Calculated results with some random noise added

{"formula": "wurtzite gallium nitride", "case": "Ca-Li pair (Ca_Ga–Li_Ga)", "xc": "approximate HSE06", "(2-/3-) charge transition level above the VBM [eV]": 2.1}
{"formula": "monoclinic zirconia", "case": "Ga-vacancy pair (Ga_Zr–V_O)", "xc": "approximate HSE06", "(+/-) charge transition level above the VBM [eV]": 3.94}
{"formula": "diamond cubic Si", "sg": "Fd-3m", "case": "As on Si's site next to interstitial F", "xc": "approximate HSE06", "(2+/0) charge transition level above the VBM [eV]": 0.16}
{"formula": "β-gallium oxide", "sg": "C2/m", "case": "Fe-S pair (Fe_Ga–S_O)", "xc": "approximate HSE06", "(0/-) charge transition level above the VBM [eV]": 3.58}
{"formula": "monoclinic hafnium oxide", "sg": "P2_1/c", "case": "N-Li pair (N_O–Li_i)", "xc": "approximate HSE06", "remark": "some electrons of N_O–Li_i(-2) may be the host's own", "(0/2-) charge transition level above the VBM [eV]": 5.83}
{"formula": "HfZrO4", "sg": "Pc", "case": "Ga on Hf's site next to Ti on Hf's site, an ordered alloy", "xc": "approximate HSE06", "remark": "the host may rearrange around Ga_Hf–Ti_Hf(+1); the host may rearrange around Ga_Hf–Ti_Hf(+2)", "(2+/+) charge transition level above the VBM [eV]": 1}
{"formula": "zinc-blende ZnS", "sg": "F-43m", "case": "vacancy-vacancy pair (V_S–V_Zn)", "xc": "approximate HSE06", "remark": "the host may rearrange around v_S–v_Zn(+2)", "(2+/0) charge transition level above the VBM [eV]": 0.68}
{"formula": "4H-silicon carbide", "sg": "P6_3mc", "case": "C-Mg pair (C_Si–Mg_Si)", "xc": "approximate HSE06", "(0/-) charge transition level above the VBM [eV]": 1}
{"formula": "rutile tin dioxide", "case": "Zn-H pair (Zn_Sn–H_i)", "xc": "approximate HSE06", "(0/-) charge transition level above the VBM [eV]": 1.38}
{"formula": "wurtzite ZnO", "sg": "P63mc", "case": "Si on Zn's site next to a vacancy of O", "xc": "approximate HSE06", "remark": "Si_Zn–v_O(+4) may not be converged", "(4+/2+) charge transition level above the VBM [eV]": 0.92}
{"formula": "cubic diamond (carbon)", "case": "N-Si pair (N_C–Si_C)", "xc": "approximate HSE06", "(0/-) charge transition level above the VBM [eV]": 4.04}
{"formula": "h-boron nitride", "case": "Mg-vacancy pair (Mg_B–V_B)", "xc": "approximate HSE06", "remark": "Mg_B–v_B(-2) may not be converged; Mg_B–v_B(-3) may not be converged; Mg_B–v_B can rearrange into a lower defect", "(2-/3-) charge transition level above the VBM [eV]": 4.54}
{"formula": "bixbyite indium oxide", "case": "Zr-O pair (Zr_In–O_i)", "xc": "approximate HSE06", "(+/-) charge transition level above the VBM [eV]": 2.05}